These calculated values have been blurred a little, so none is exact.

Next is Se incorporated on the P sublattice complexed with C incorporated on the P sublattice in zinc-blende InP (F4̄3m, #216), where approximate HSE06 puts the Eb for neutral defects (positive means attraction) at about 1.8 eV.
Note on P incorporated on the Si sublattice complexed with antisite C on the Si sublattice in 3C-SiC (F4̄3m, #216): Eb for neutral defects (positive means attraction) with approximate HSE06 is about 0.25 eV.
As for the H interstitial complexed with In incorporated on the Cd sublattice in cubic CdTe, the Eb for neutral defects (positive means attraction) with approximate HSE06 comes out at about 1.31 eV.
For a system consisting of the H interstitial complexed with N incorporated on the As sublattice in zinc-blende GaAs, the approximate HSE06 Eb for neutral defects (positive means attraction) is about 1.89 eV.
For the Eb for neutral defects (positive means attraction) for F on O's site next to Y on Hf's site in monoclinic HfO2 (P21/c), the approximate HSE06 value is about 5.8 eV.
The approximate HSE06 number for the Eb for neutral defects (positive means attraction) of substitutional Pt complexed with substitutional In in diamond cubic Si (Fd3̄m, #227) is 1.7 eV.
